Approximate values from a learned model for real and hypothetical materials (not first-principles results):

compound	functional	remark	formation energy E_f [eV/atom]
amorphous Al81Si13Ti6 oxide	ML-DFT-r2SCAN	a learned potential made the glass	-3.1
amorphous Si31Y31Ta20Sr18 oxide	ML-DFT-r2SCAN	a learned potential made the glass	-3.3
amorphous La0.69Si0.21Al0.1Ox	ML-DFT-r2SCAN	a learned potential made the glass	-3.5
amorphous La58As42 oxide	ML-DFT-r2SCAN	a learned potential made the glass	-3.0